ML-r²SCAN predicts that the (102) surface plane of Zr5Ga3 (space group I4/mcm) has a work function of 3.9 eV.

ML-r²SCAN gives the (001) surface plane of Sc9BCN3 (space group C2/m) a work function of 3.9 eV.